Properties predicted by machine learning for known or invented materials.

Q: What does ML-r²SCAN with HSE06's shift give for a-Hf0.64Ba0.36O1.64 (remark: a learned potential made the glass; this method failed a lab check)?
A: The predicted Tauc gap is 5.38 eV.

Q: What does ML-r²SCAN with HSE06's shift give for a-Hf0.63Ta0.19Sr0.18OxNy (N/(N+O) = 0.08) (remark: a learned potential made the glass; this method failed a lab check)?
A: The predicted Tauc gap is 4.39 eV.

Q: What does ML-r²SCAN with HSE06's shift give for a-Al0.52Si0.42Sr0.06OxNy (N/(N+O) = 0.27) (remark: a learned potential made the glass; this method failed a lab check)?
A: The predicted Tauc gap is 5.29 eV.

Q: What does ML-r²SCAN with HSE06's shift give for a-Ta0.63Ti0.27Pb0.1O2.215 (remark: a learned potential made the glass; this method failed a lab check)?
A: The predicted Tauc gap is 4.24 eV.